Machine-learning estimates for possibly hypothetical materials (not simulated directly):

Compound & Symmetry & System & Theory & Remark & Result \\
\hline
InO₇P₂Rb & P2₁/c, monoclinic & H interstitial defect (Hᵢ), under the most favorable growth conditions for the defect & ML-r2SCAN with HSE06 band edges & further charges may be stable & defect formation energy with EF halfway between the VBM and CBM 0.95 eV \\
BBaBiS₄ & P1̄, triclinic & As substitutional on S (As_S) & ML-r2SCAN+rVV10 with HSE06 band edges & further charges may be stable & E(0/−) - E_VBM 1.13 eV \\
Ta (100)/SiGe (110) & - & - & ML-r2SCAN+rVV10 & this method failed a lab check & interfacial work of separation 3.79 J/m2 \\
bilayer CuTe2Br & - & - & ML-r2SCAN+rVV10 & this method failed a lab check & work of adhesion 0.314 J/m2 \\